Surrogate-model predictions

Task: estimate the estimated r2SCAN+rVV10 result for tetragonal LaOBr(001)/orthorhombic SrN₆(001).
Answer: work of interfacial separation 0.3 J/m2

Task: estimate the estimated r2SCAN+rVV10 result for hexagonal Zr₃Al₃C₅(0001)/rhombohedral NaYS₂(0001) (remark: this method failed a lab check: work of separation).
Answer: work of interfacial separation 0.5 J/m2

Q: What does estimated r2SCAN+rVV10 give for cubic LaNi₂(111)/rhombohedral Ni₃C(011̄2)?
A: The work of interfacial separation is 3.6 J/m2.

Task: estimate the estimated r2SCAN+rVV10 result for L21 Co₂FeGa(100)/delafossite PtCoO₂(0001).
Answer: work of interfacial separation 5.8 J/m2

Task: estimate the estimated r2SCAN+rVV10 result for L12 VRh₃(111)/hexagonal SrPd₅(101̄0).
Answer: work of interfacial separation 3.8 J/m2

Task: estimate the estimated r2SCAN+rVV10 result for P-3m1 PtSe2(0001) on C2/m Lu2Si2O7(110) (remark: this method failed a lab check: work of separation).
Answer: work of interfacial separation 0.4 J/m2

Task: estimate the estimated r2SCAN+rVV10 result for Fd-3m PrPt2(110) on P63mc AlN(11-20) (remark: this method failed a lab check: work of separation).
Answer: work of interfacial separation 2.2 J/m2

Q: What does estimated r2SCAN+rVV10 give for tetragonal TiH₂(112)/trigonal Tm₂O₂S(011̄1) (remark: this method failed a lab check: work of separation)?
A: The work of interfacial separation is 1.7 J/m2.